Machine-learning estimates for materials that may not exist (not simulated directly)

ML-r2SCAN with hybrid band edges, after melting in r2SCAN run on a-Y0.9La0.1O1.5 in contact with 1L WS2 (remark: this method failed a lab check) finished: electron barrier = 3.15 eV